Mg4Ga4AgSb10Au in No. 189 was studied in ML-r2SCAN, where its mean ε2 over 800–2500 nm (interband only, no Drude term) equals 19.2.
Au11Sn2In4Sc3 in No. 71 was studied in ML-r2SCAN, where its mean ε2 over 800–2500 nm (interband only, no Drude term) equals 60.8.
Au15Pd6Ni2Mg5Hf4 in No. 8 was studied in ML-r2SCAN, where its mean ε2 over 800–2500 nm (interband only, no Drude term) equals 40.3.
Within ML-r2SCAN, Zn5La4Sr in No. 123 is found to have a mean ε2 over 800–2500 nm (interband only, no Drude term) of 35.6.